Machine-learning estimates, not calculations

When Fe on Be's site next to Nb on Be's site in wurtzite BeO [P63mc] is calculated with ML-HSE (remark: shallow levels aren't counted), the (-2/-3) charge transition level above the VBM is 8.82 eV.
We ran ML-estimated HSE on a pair made of the H interstitial and a Mn atom occupying a Hf lattice site (H_i–Mn_Hf) in ordered Hf0.5Zr0.5O2 [Pc] (ordered arrangement of the alloy atoms) (remark: shallow levels aren't counted) and found that its (-1/-2) charge transition level above the VBM is 4.38 eV.
We ran ML-HSE on a pair made of the N interstitial and a Ba atom occupying a Si lattice site (N_i–Ba_Si) in quartz (SiO2) [P3_221] (remark: shallow levels aren't counted) and found that its (+3/+2) charge transition level above the VBM is 0.19 eV.
When a pair made of a Ta atom occupying a Si lattice site and a Sn atom occupying a Hf lattice site (TaSi–SnHf) in HfSiO4 [I4_1/amd] is calculated with surrogate HSE (remark: shallow levels aren't counted), the (+1/-1) charge transition level above the VBM is 4.64 eV.
When a pair made of a Mo atom occupying a Ga lattice site and a Cl atom occupying an O lattice site (MoGa–ClO) in beta-Ga2O3 [C2/m] is calculated with ML-HSE (remark: shallow levels aren't counted), the (+2/+1) charge transition level above the VBM is 2.57 eV.
We ran ML-estimated HSE on Ge on Si's site next to Lu on Si's site in β-Si3N4 [P63/m] (remark: shallow levels aren't counted) and found that its (+1/0) charge transition level above the VBM is 0.2 eV.
When Al on Hf's site next to Sr on Hf's site in HfO2 [Pca21] is calculated with estimated HSE (remark: shallow levels aren't counted), the (-1/-3) charge transition level above the VBM is 1.87 eV.
We ran ML-estimated HSE on a pair made of the Cl interstitial and a Sn atom occupying a Ti lattice site (Cl_i–Sn_Ti) in antiferrodistortive SrTiO3 (remark: shallow levels aren't counted) and found that its (0/-1) charge transition level above the VBM is 2.58 eV.
We ran ML-estimated HSE on a pair made of the Cu interstitial and a Li atom occupying a Si lattice site (Cu_i–Li_Si) in zircon-type ZrSiO4 (remark: shallow levels aren't counted) and found that its (0/-1) charge transition level above the VBM is 2.29 eV.
When a pair made of the Cu interstitial and a Se atom occupying an O lattice site (Cu_i–Se_O) in rutile TiO2 is calculated with surrogate HSE (remark: shallow levels aren't counted), the (+2/+1) charge transition level above the VBM is 1.7 eV.
We ran ML-predicted HSE on a pair made of Zn on the O site and a La atom occupying a Zn lattice site (ZnO–LaZn) in zincite (ZnO) (remark: shallow levels aren't counted) and found that its (+2/+1) charge transition level above the VBM is 1.46 eV.
When a pair made of a Mg atom occupying a Si lattice site and a F atom occupying an O lattice site (MgSi–FO) in sinoite (Si2N2O) is calculated with surrogate HSE (remark: shallow levels aren't counted), the (0/-1) charge transition level above the VBM is 1.24 eV.
We ran ML-predicted HSE on a pair made of the Na interstitial and a Ge atom occupying a B lattice site (Na_i–Ge_B) in hexagonal BN (remark: shallow levels aren't counted) and found that its (+1/0) charge transition level above the VBM is 2.12 eV.
When a pair made of an Y atom occupying a Zr lattice site and a P atom occupying a Zr lattice site (YZr–PZr) in m-ZrO2 is calculated with ML-estimated HSE (remark: shallow levels aren't counted), the (+2/+1) charge transition level above the VBM is 0.23 eV.
When Fe on Ga's site next to a vacancy of As in zinc-blende GaAs [F-43m] is calculated with ML-HSE (remark: shallow levels aren't counted), the (+2/0) charge transition level above the VBM is 0.19 eV.
We ran estimated HSE on a pair made of a Sc atom occupying a Ca lattice site and a S atom occupying a F lattice site (ScCa–SF) in cubic CaF2 (remark: shallow levels aren't counted) and found that its (+1/0) charge transition level above the VBM is 3.75 eV.